# A fitted model's guesses for known or invented materials

Ba2MnIrO6 in Fm-3m / ML-r2SCAN+U / vibrational free energy (298 K) 11 meV/atom
orthorhombic PrRhS3 in Cmcm, No. 63 / ML-r2SCAN shifted to the HSE06 gap (remark: 4f levels left out) / estimated onset above band gap 0.37 eV
LaBr2Cl in P21/m / ML-r2SCAN+rVV10 shifted to the HSE06 gap / birefringence at long wavelengths 0.06
ZrZn2 in P6/mmm / ML-DFT-r2SCAN / vibrational free energy (200 K) 5 meV/atom
Ca3InSb3 in Cmce / ML-r2SCAN+rVV10 / hole mass (along c) 0.29 m_e
K2Bi2ZrS6 in C2/m / ML-r2SCAN+SOC / r2SCAN gap with the coupling 1.7 eV
KTa(PO4)2 in C2/m, (101) surface / ML-DFT-r2SCAN / tensile surface stress averaged over directions 0.8 N/m
CuZrF6 in C2/m, at 300 K / ML-DFT-r2SCAN / tunnelling percent of conductivity 25